Surrogate-model predictions

estimated HSE06 predicts that an interstitial Li atom paired with Sb occupying one Ge site at nearest-neighbour distance in Ge-I (remark: shallow levels aren't counted) has a (+2/0) level measured from the valence band maximum of 0.64 eV.
ML-HSE06 gives a Ni atom occupying a C site paired with an extra, interstitial H atom in 4H-SiC (remark: shallow levels aren't counted) a -1/-2 level, VBM-referenced of 2.79 eV.
ML-estimated HSE06 gives a single Fe interstitial in the first coordination shell of a single Sc atom replacing Si in α-quartz SiO2 [P3221] (remark: shallow levels aren't counted) a (0/-1) level measured from the valence band maximum of 5.41 eV.
ML-estimated HSE06 predicts that the nearest-neighbour pair of Y substituting for Ga and the Be_Ga substitutional defect in β-Ga2O3 (remark: shallow levels aren't counted) has a thermodynamic charge transition level (+1/0) from the valence band of 0.7 eV.